# Output of a DFT surrogate (not calculations)

Crystal, Symmetry, Case, Functional, Remark, Result
Ta(110)/Ta2O5(100) (B-type pentoxide structure) interface, -, -, ML-r2SCAN+rVV10 with HSE06 band edges, -, Φ_Bn 0.9 eV
melt-quenched amorphous 64.6SiO2·22Al2O3·13.4ZrO2, -, -, ML-r2SCAN, a learned potential made the glass, zero-frequency dielectric constant 6.2
amorphous La40Si26Zr21B13 oxide, -, -, ML-r2SCAN with HSE06's shift, a learned potential made the glass; this method failed a lab check, predicted Tauc gap 5.7 eV
C12H13NOS, P2_1, -, ML-r2SCAN, -, ε_∞ 2.9
Zr6CdSb(221), Pm-3, -, ML-r2SCAN, -, workfunction 3.5 eV
a-Co71P29, -, -, ML-r2SCAN, a learned potential made the glass, formation energy per atom (E_form) -0.2 eV atom⁻¹
Al4TiO8, C2/m, N-on-O substitution, ML-r2SCAN with HSE06 band edges, further charges may be stable, (0/−1) level relative to the valence band maximum 1.9 eV
Li2SrO2, P-3m1, (10-11) surface, ML-r2SCAN, -, VBM depth below vacuum 3.7 eV
two-layer Mn2Se2S5 slab, -, -, ML-r2SCAN+rVV10, this method failed a lab check, ideal work of separation 0.32 J/m^2
Zr2Pd on CdS(0001), -, -, ML-r2SCAN with HSE06 band edges, this method failed a lab check, Φ_Bn -0.3 eV
ZnAl2SiP4, I-42m, -, ML-r2SCAN, without LO-TO splitting, highest optical phonon frequency at Γ 492 cm⁻¹
Pd3AuSn6, R-3m, (0001) surface, ML-RPBE, -, E_ad of H using RPBE 0.3 eV
KAcZnO3, P2_1/m, -, ML-HSE06, -, predicted band gap E_g 3.7 eV
BeSn2O5, Cmcm, Sn-on-Be antisite defect, ML-HSE06, further charges may be stable, (+1/0) level relative to the valence band maximum 3.3 eV
Fe6Ge2Si, P6/m, -, ML-PBEsol, -, room-temperature resistivity 41 μΩ·cm
Nb2Ni3Ga, P6_3/mmc, -, ML-PBEsol, -, formation energy -0.3 eV atom⁻¹
In(101)/CuAlO2(01−12) (delafossite structure) interface, -, -, ML-r2SCAN+rVV10, this method failed a lab check, work of separation W_sep 0.7 J/m^2
AlTaO4, Pnc2, -, ML-HSE06, -, ε_∞ 4.1
melt-quenched amorphous In20Ge51Se29, -, -, ML-r2SCAN+rVV10, a learned potential made the glass, formation energy per atom (E_form) -0.1 eV atom⁻¹
AuRhIn5, P4/mmm, -, ML-r2SCAN, -, ω_p 6.1 eV
Sc2MgAu, P4/mmm, "Mg and Au on each other's sites, charge: 0", ML-r2SCAN, -, E_f (close antisite pair) 0.3 eV
monolayer PdS2 on CoSi2(111), -, -, ML-r2SCAN+rVV10, -, rigid work of separation 1.1 J/m^2
ordered Al2Si0.5Sn0.5O5, Cmcm, -, ML-r2SCAN, -, static k value 9
MgBe3TiBN3, P63/mmc, (10-12) surface, an ML model of the study of adsorption in HSE06+D4 (starting from r2SCAN's structures), -, energy change on hydrogen adsorption using the HSE06 hybrid functional with Grimme's D4 dispersion -1.3 eV